Estimates, from a fitted model

For each compound: ML-estimated atomic volume Ω [Å³]; ML-estimated heat of formation [eV per atom]; ML-estimated elastic modulus [GPa]; ML-estimated melting temperature [K]
TlDyS2 is 25.8 -1.7 68 1592
Lu8C3NO25 is 13.53 -2.7 100 1562
ZrRhC is 13.46 -0.78 252 2241
AgClK3O6Ta is 17.15 -1.8 45.4 1018
RbAlGe2O6 is 14.04 -2.4 117 1487
ScSiFe2 is 13.18 -0.50 239 1705
CsSr3Ta2O9 is 15.87 -3.2 129 2129
LuAlCO is 12.58 -1.9 281 2526